Estimates, from a fitted model

# ML-estimated compression modulus [gigapascals]; ML-estimated thermal conductivity [W/m·K]; ML-estimated average atomic volume [Å³ per atom]
Sn<sub>3</sub>CoEu<sub>3</sub>H<sub>2</sub>O<sub>11</sub> is 120 2.3 12.66
SrTi<sub>2</sub>O<sub>6</sub> is 130 2.6 12.22
Mg3Ti12C8 is 150 31 12.99
CoIn<sub>5</sub>Eu is 65 31 23.0
ruthenium dinitride (RuN<sub>2</sub>) is 340 74 8.64
Al0.47Cu1.53 is 130 150 12.37
Ti<sub>3</sub>Sn is 110 9 17.93
IrCo<sub>2</sub>B<sub>2</sub> is 260 15 9.40
GaPrI is 33 2.4 30.3
TaHoS<sub>4</sub> is 67 1.7 21.5
YSbO<sub>3</sub> is 56 3.1 16.39
Mg<sub>2</sub>Eu<sub>2</sub>Na<sub>3</sub>B<sub>3</sub>H<sub>20</sub> is 31 2.9 10.30
HfPPt is 200 6.6 15.69
Ho<sub>2.62</sub>RhMg<sub>2.38</sub> is 58 16 24.3
Te<sub>0.86</sub>Se<sub>0.14</sub> is 20 1.3 32.6
Sr<sub>2</sub>CaTl<sub>2</sub>Zn<sub>2</sub>O<sub>8</sub> is 110 1.8 13.84